Estimates, from a fitted model

Table. ML-estimated bulk modulus K [GPa].
Cr2 Ge1 O1 is 127
Fe2CO4 is 120
B4 Co4 La3 is 110
Mn3 O1 Sr2 is 58
Ni0.44Cu0.56 is 158
Ge1 La2 O7 Ti1 is 129
Ag4 O18 P6 Tl1 is 56
AgO3 is 31.6
AlGe3 is 68
As12 Ca1 Fe4 is 120
YbNiBi (F-43m) is 87
Be12 Hf1 is 131
Br1 Ca2 Fe1 O6 is 95
Cr12Se is 154
In2 N2 Nd3 V1 Zr1 is 103
O4 Pr1 Ta1 is 156
Cs1 Pt3 Sb2 is 65
B1 Cu1 F3 S1 is 21.2
Mg2TaC2 is 144
As4 Ca1 Eu1 Fe4 is 59
CeCu3SiB2 is 133
Ca1 Hg1 O2 is 72
Ti1.55Fe0.45H1.7 is 145
Ag1 Er1 S2 is 65